formula & symmetry & case & method & remark & result \\
\hline
GaIn3S4 & Pm, #6 & sulfur self-interstitial (S_{i}) & ML-r2SCAN+rVV10 with HSE06 band edges & further charges may be stable & E(+1/0) - E_VBM 0.52 eV \\
As2BaHfO8 & C2/m, #12 & - & ML-r2SCAN & - & effective hole mass 3.8 mₑ \\
Ta0.49Al0.38Pb0.13Ox glass & - & - & ML-r2SCAN with HSE06's shift & a learned potential made the glass; this method failed a lab check & predicted Tauc bandgap Eg 4.62 eV \\
Fe5MnSn6 & Pc, #7 & - & ML-r2SCAN & - & G 44.5 GPa \\
HgLiS3Se (10-1) & P21/m, #11 & from the bulk band edges & ML-r2SCAN & - & valence band maximum below the vacuum level 5.48 eV \\
CaNbO4 & P-1, #2 & vacant niobium site (Va_{Nb}) & ML-DD-RSH-CAM & further charges may be stable & E(+1/0) - E_VBM 2.16 eV \\
CFO3Rb3 & R-3c, #167 & - & ML-HSE06 & - & electronic contribution to the dielectric constant 2.20 \\
TlIn2NbF8 & C2/m & - & ML-r2SCAN+U & - & effective hole mass 1.24 mₑ \\